Source of all values: a machine-learned model estimating the named method's output, not calculations or measurements. Some random noise has been added.

If you need the pair binding energy (neutral charge states, negative if unbound) for Sc substituting for Ge directly beside the Nb-on-Ge substitution in SiGe, ordered as zinc blende (the real alloy is random), ML-predicted HSE06 gives 1.44 eV.
For Au at a site normally held by Si as a nearest neighbour of a single Na atom replacing Si in SiGe, ordered as zinc blende (the real alloy is random), we find the ML-predicted HSE06 association energy (energy released on pairing, with all species neutral) to be about 0.56 eV.
The predicted minimum segregation energy (interface minus semiconductor interior, at the most favourable site) for Zn occupying one Ge site at the junction of Sb and Ge(110) (remark: an idealized interface), using ML-predicted r2SCAN, is about -0.7 eV.
The entry for the complex formed when the F interstitial joins the AsV cluster in silicon (remark: all defects neutral) records the ML-predicted HSE06 stepwise interstitial binding energy as 2.63 eV.
With the ML-predicted HSE06 functional, the capture energy (drop in energy on adding one neutral interstitial to the neutral cluster) for Ge (Fd-3m) containing interstitial Au attached to a single Mg2V defect works out to about 3.3 eV.
Here the association energy (energy released on pairing, with all species neutral) for the B-on-Ge substitution directly beside a single vanadium interstitial in SiGe, ordered as zinc blende (the real alloy is random) is given by ML-predicted HSE06 as about 0.9 eV.
Checked the ML-predicted r2SCAN segregation energy (negative when the best interface site is more stable than a site inside the semiconductor) for the NiSi/Ge(001) heterointerface hosting one vanadium atom in an interstitial position (remark: an idealized interface) and got -2.2 eV.
What does ML-predicted r2SCAN give for the interfacial segregation energy of an extra Nb atom between lattice sites at an interface site in the Y5Ge3 (Mn5Si3 type)/Ge(111) stack (remark: an idealized interface)? -3.46 eV.
